Properties predicted by machine learning for real and hypothetical materials:

Crystal, Space group, Method, Result
tetragonal Tl3 Y2, P4/m, ML-DFT (r2SCAN), resistivity times mean free path along best axis 19.5 ×10⁻¹⁶ Ω m²
trigonal Ba1 Co1 O6 Tc1, P312, ML-r²SCAN+U, predicted least direct gap slope with log volume 0.31 eV
monoclinic F6 Ge1 In1 Zn1, C2/c, ML-r²SCAN+U shifted to the HSE06 gap, predicted onset above band gap 0.119 eV
orthorhombic Co1 Ni2 Rb2 Se4, Fmmm, ML-r²SCAN+rVV10, cohesive energy 3.72 eV/atom